ML-DFT-r2SCAN gives TaHf₃CdBa₂KO₁₂ (P1) (temperature: 300) an average lattice thermal conductivity κ_L at 300 K without isotope scattering (Boltzmann transport equation, r2SCAN) of 1.99 W m-1 K-1. ML-r2SCAN+rVV10 gives ZrAlCdAs₃ (I4̄) a formation energy of -0.50 eV per atom. ML-r2SCAN+U gives Ga₅SiO₈ (P2₁/c) an incompressibility of 81 GPa. ML-HSE06 + SOC predicts that In0.6875Ga0.3125As/In0.25Al0.75P on GaAs(001) (remark: this method failed a lab check) has a conduction band discontinuity ΔE_c (positive if higher in the second layer) of 0.48 eV. ML-DFT-r2SCAN gives ordered Mg₀.₅Zn₀.₅As₂ (011) (F222) a surface formation energy of 0.59 J m-2. ML-r2SCAN with HSE06 band edges predicts that Sc₅Si₃ in contact with InP(110) (remark: this method failed a lab check) has an electron barrier height of 0.21 eV. ML-DFT-r2SCAN gives Sr₄ZnGeMo₄O₁₄ (P3m1) an estimated electronic band gap of 0.13 eV. ML-r2SCAN+rVV10 gives ML MoSSe (Se side down)/Cd(101̄0) a work of separation without relaxation of 0.43 J m-2. ML-DFT-HSE06 predicts that V_Pr in ZrPr₂Se₅ (Pnma) (remark: further charges may be stable; 4f levels left out) has an ε(+/0) − E_v of 0.29 eV. ML-r2SCAN+rVV10 gives the Ru_B + B_Ru antisite pair in Ru₄EuB₄ (I4₁/acd) (charge: 0) an energy cost of swapping two nearby atoms of 2.16 eV. ML-DFT-PBEsol gives Cu5Zr12O18 (P-62m) an estimated electronic band gap of 0.00 eV. ML-DFT-HSE06 gives Pb24TaV15O64 (R3m) an estimated electronic band gap of 3.32 eV.